{"formula": "BaNi12Si6", "sg": "R-3m", "xc": "ML-r²SCAN", "predicted band gap [eV]": 0.00}
{"formula": "Ta70Zr5B25 metallic glass (at.%)", "xc": "ML-r²SCAN", "remark": "a learned potential made the glass; the modulus is about 15% above a fully relaxed glass's", "Young's modulus [GPa]": 194}
{"formula": "KBa3Ir2Ta2O12", "sg": "Pn-3m", "xc": "ML-r²SCAN", "formation energy [eV per atom]": -2.54}
{"formula": "radium oxide in contact with indium arsenide", "xc": "ML-r2SCAN with hybrid band edges", "remark": "a learned potential made the glass; this method failed a lab check", "electron barrier [eV]": 2.27}
{"formula": "Ca7MgZr12O32", "sg": "Cm", "xc": "ML-r²SCAN", "hole mass [m_e]": 7.1}
{"formula": "a-(Sc2O3)0.222(SiO2)0.389(Al2O3)0.167(TiO2)0.222", "xc": "an ML model of a learned potential", "density [g/cm³]": 3.12}
{"formula": "bilayer ThTeSe4", "xc": "ML-r2SCAN+rVV10", "remark": "this method failed a lab check", "work of separation [J/m²]": 0.273}
{"formula": "junction between In0.1875Al0.125Ga0.6875As and In0.125Al0.6875Ga0.1875As0.75Sb0.25 (substrate: GaP(001))", "xc": "ML-HSE06+SOC", "remark": "this method failed a lab check", "electron barrier from the first layer into the second [eV]": -0.24}
{"formula": "junction between GaP0.125As0.875 and gallium arsenide (substrate: InP(001))", "xc": "ML-HSE06+SOC", "remark": "this method failed a lab check", "hole barrier from the first layer into the second [eV]": -0.01}
{"formula": "rhombohedral Mg3Zr2Ti4N6", "sg": "R-3m, rhombohedral", "xc": "ML-r²SCAN", "predicted band gap [eV]": 0.00}
{"formula": "triclinic C10H11NO4S", "sg": "P-1, triclinic", "xc": "ML-HSE", "predicted band gap [eV]": 3.77}
{"formula": "film of Ta3W on zirconia", "xc": "ML-r²SCAN", "remark": "a learned potential made the glass; this method failed a lab check", "effective work function [eV]": 3.94}
{"formula": "C2/m TaAs2(20-1) on P63mc GaN(11-20)", "xc": "ML-r2SCAN+rVV10 with HSE06 band edges", "remark": "this method failed a lab check", "electron barrier [eV]": 1.04}
{"formula": "monoclinic Ge2Si", "sg": "C2/m, monoclinic", "xc": "ML-r²SCAN", "formation energy [eV per atom]": 0.03}
{"formula": "orthorhombic Rb2HfO3", "sg": "Pnma, orthorhombic", "xc": "ML-r2SCAN, quasi-harmonic to first order", "mean linear thermal expansion at 300 K by r2SCAN [10⁻⁶/K]": 16.7}
{"formula": "tetragonal Cs2HgS2", "sg": "I4/mmm, tetragonal", "xc": "ML-r2SCAN+rVV10", "bulk modulus [GPa]": 16.9}